Estimates for ideal, clean interfaces

Formula	Method	Remark	Work of separation W_sep [J/m2]
P63/mmc Be(0001) on R-3m TlBiS2(0001)	ML-predicted r²SCAN+rVV10	this method failed a lab check: work of separation	0.41
YNi2(111) [Fd-3m] with a titanium ditelluride (0001) [P-3m1] overlayer	ML-predicted r²SCAN+rVV10	-	1.93
Ba2OTe(001) [P4/nmm] with a CuAu3(100) [Pm-3m] overlayer	ML-predicted r²SCAN+rVV10	this method failed a lab check: work of separation	0.89
CuScS2(11-20) [P3m1] with a calcium fluoride (111) [Fm-3m] overlayer	ML-predicted r²SCAN+rVV10	-	0.72
CaPdF6(11-20) [R-3] with a zinc metatitanate (0001) [R-3] overlayer	ML-predicted r²SCAN+rVV10	-	0.8
Ba3P2O8(0001) [R-3m] with a ruthenium(10-11) [P6_3/mmc] overlayer	ML-predicted r²SCAN+rVV10	this method failed a lab check: work of separation	0.78
R-3m TlBiTe2(01-12) on I4/mmm Ca4As2O(101)	ML-predicted r²SCAN+rVV10	-	0.87
lanthanum niobate (22-1) [C2/c] with a strontium selenide (100) [Fm-3m] overlayer	ML-predicted r²SCAN+rVV10	-	0.73
LaMg(110) [Pm-3m] with a niobium tetratelluride (100) [P4/mcc] overlayer	ML-predicted r²SCAN+rVV10	-	1.95
Pnnm CaCl2(110) on Pm-3m CsHgF3(110)	ML-predicted r²SCAN+rVV10	-	0.63
Ca3BN3(110) [P4/mmm] with a titanium aluminide (101) [P4/mmm] overlayer	ML-predicted r²SCAN+rVV10	this method failed a lab check: work of separation	1.83
cobalt(0001) on a cobalt monosilicide (001) (FeSi structure) substrate	ML-predicted r²SCAN+rVV10	this method has passed no lab check, and failed one on pairs that react	3.99